Please note that all values here are machine-learned estimates of the indicated method's results, not actual calculations or measurements. Some random noise has been added.

For the pairwise binding energy of the 1NN complex of one Te atom in place of a host Si atom with interstitial Au in Si (Fd-3m) (remark: all defects neutral), estimated HSE06 yields 0.5 eV.
System: Zn at a site normally held by Ge adjacent to the Ag_i defect in germanium; functional: estimated HSE06; defect-pair binding energy (all species neutral, positive for attraction): 1.53 eV.
For the neutral complex binding energy of Sc occupying one Si site and the Sc-on-Ge substitution in adjacent positions in the SiGe, ordered as zinc blende (the real alloy is random) lattice, estimated HSE06 yields 2.07 eV.
The estimated HSE06 result for the incremental interstitial binding energy of one Pt atom in an interstitial position bound to the As2V complex in silicon (remark: all defects neutral) is about 3.7 eV.
System: a pair of adjacent defects in Ge comprising a single Li interstitial and Mn on a host lattice site; functional: estimated HSE06; pairing energy (isolated neutral defects minus neutral pair, positive if bound): 1.7 eV.
The binding energy that estimated HSE06 assigns to the nearest-neighbour configuration of an extra Pt atom between lattice sites and substitutional N in silicon (remark: all defects neutral) is 1.7 eV.
Here the pair dissociation energy (energy needed to split the neutral pair into isolated neutral defects) for a single Nb atom replacing Ge paired with the Hf_Ge substitutional defect at nearest-neighbour distance in SiGe (F-43m) is given by estimated HSE06 as 0.8 eV.
The estimated HSE06 number for the pair stabilization energy (energy saved by combining two neutral defects into a neutral complex) of substitutional F on the Si site paired with substitutional S at nearest-neighbour distance in silicon is 2.63 eV.
The short answer is that the estimated HSE06 neutral-pair binding energy (positive when the pair is more stable than its separate neutral parts) for a defect pair in SiGe, ordered as zinc blende (the real alloy is random) with Se at a site normally held by Ge next to the N_i defect is about 1.99 eV.
Estimated defect-defect binding energy for Cl on the Ge sublattice and Ru on a host lattice site on neighbouring sites in Ge (remark: all defects neutral) (estimated HSE06): 1.7 eV.
Method: estimated HSE06; property: neutral-pair binding energy (positive when the pair is more stable than its separate neutral parts); structure: a complex of an extra Co atom between lattice sites and the Bi-on-Si substitution at nearest-neighbour separation in Si; value: about 0.0 eV.
The incremental interstitial binding energy obtained with estimated HSE06 for germanium containing interstitial Mo attached to a dopant-vacancy complex of composition Ga4V (remark: all defects neutral) is 2.62 eV.
